Machine-learning estimates (not calculations):

The (010) face of Ho2Au3Ni2 in C2/m was studied in ML-DFT (r2SCAN), where its work function φ equals 4.04 eV.
Within ML-DFT (r2SCAN), ZrTa6C3S6 in C2/m is found to have a formation energy of -1.14 eV per atom.
amorphous Si65Zn21P14 oxide was studied in ML-r²SCAN+rVV10 (remark: a learned potential made the glass), where its formation energy E_f equals -2.65 eV per atom.
KIn4S5Cl in P21/m was studied in ML-DFT (r2SCAN), where its valence-band hole effective mass equals 1.56 mₑ.
Within ML-r²SCAN+rVV10, Sc(0001)/InSe monolayer is found to have a rigid work of separation of 5.61 J/m^2.
monolayer ZrSe2 on As(0001) was studied in ML-r²SCAN+rVV10 with HSE06 band edges (remark: this method failed a lab check), where its Schottky barrier Φ_n equals 0.23 eV.
Within ML-r²SCAN+rVV10, bilayer WCu2Te4 (remark: this method failed a lab check) is found to have a work of separation W_sep of 0.338 J/m^2.
Within ML-r²SCAN with hybrid band edges, the GaN/a-Ga0.8Ta0.2O1.7 interface (remark: a learned potential made the glass; this method failed a lab check) is found to have an electron barrier from GaN into Ga0.8Ta0.2O1.7 of 0.98 eV.
the MnAs–Si(110) interface was studied in ML-r²SCAN with HSE06 band edges (remark: this method failed a lab check), where its Schottky barrier Φ_n equals 0.45 eV.
Within ML-DFT (r2SCAN), the K–CdTe(001) interface is found to have an interface energy of -2.16 J/m^2.
amorphous Si48Hf32Sr20 oxide was studied in ML-r²SCAN+rVV10 (remark: a learned potential made the glass), where its formation energy E_f equals -3.31 eV per atom.
amorphous Mo55Nb30Bi15 oxide was studied in ML-DFT (r2SCAN) (remark: a learned potential made the glass), where its static dielectric constant ε_0 equals 17.6.
Within ML-DFT (r2SCAN), the (011) face of PdMnAs2 in P21/m is found to have a work function φ of 4.90 eV.
The (011) face of NbPd3 in Pmmn was studied in ML-DFT (r2SCAN), where its work function φ equals 4.75 eV.
The O self-interstitial (O_i) in MgAlO(BO3) in Pmc21 was studied in ML-hybrid DFT (HSE06) (remark: further charges may be stable), where its (+1/0) defect level above the top of the valence band equals 0.82 eV.
BiSbPtO4 in P-42c was studied in ML-r²SCAN+D4, where its modulus of elasticity in shear equals 25.9 GPa.
Within ML-r²SCAN+rVV10 with HSE06 band edges, KH(100) (Fm-3m) covered by K2Te(111) (Fm-3m) is found to have a hole barrier from K2Te into KH of 0.62 eV.
Within ML-r²SCAN+rVV10, the (130) surface of LuPd in Cmcm is found to have a work function φ of 3.54 eV.
Within ML-DFT (r2SCAN), Ba12Al14O33 in P1 is found to have a formation energy of -3.24 eV per atom.
Within ML-hybrid DFT (HSE06), GeV4Se8 in I-4m2 is found to have a predicted bandgap of 0.22 eV.
Within ML-r²SCAN with HSE06 band edges, Ta2B on GaAs(001) (remark: this method failed a lab check) is found to have a Schottky barrier Φ_n of 0.57 eV.
Within ML-r²SCAN+rVV10 with HSE06 band edges, Fm-3m RbF(100) on Pnma BaSi2O5(100) is found to have a hole barrier from RbF into BaSi2O5 of -1.20 eV.
Within ML-DFT (r2SCAN), a dilute Cu solute in Sn in I41/amd is found to have a solution enthalpy referenced to the pure solute element of 0.75 eV.
MoCr2PtN in P4/mmm was studied in ML-DFT (PBEsol), where its bulk modulus B_0 equals 286 GPa.
Within ML-DFT (r2SCAN), MoB on 3C-SiC(110) is found to have an interface energy of 2.69 J/m^2.
Be4TiIn3 in I4/mmm was studied in ML-DFT (r2SCAN), where its predicted bandgap equals 0.00 eV.
amorphous 38.2Al2O3·30.5SiO2·14.5Sc2O3·16.8SrO was studied in ML-DFT (r2SCAN) (remark: a learned potential made the glass), where its predicted band gap including tail states equals 4.32 eV.
C4H12Ru4O7Zn in C2/c was studied in ML-r²SCAN+rVV10, where its valence-band hole effective mass equals 9.1 mₑ.
The (110) face of CsSiTc21C17 in Pmc21 was studied in an ML model of the study of adsorption in HSE06+D4 (starting from r²SCAN+rVV10's structures), where its CO adsorption energy (HSE06+D4) equals -2.25 eV.
Within ML-r²SCAN with HSE06 band edges, the O self-interstitial (O_i) in Pb2MgWO6 in Pa-3 (under the most favorable growth conditions for the defect) (remark: further charges may be stable) is found to have a midgap formation energy of 2.46 eV.
Within ML-DFT (r2SCAN), amorphous Zr0.72Al0.11Y0.12Si0.05O0.809N0.717 (remark: a learned potential made the glass) is found to have a static dielectric constant ε_0 of 24.9.
A neutral missing Zn atom (v_Zn) in ZnSiN2 in Pna21 (Zn-rich) was studied in ML-DFT (r2SCAN), where its E_f equals 5.39 eV.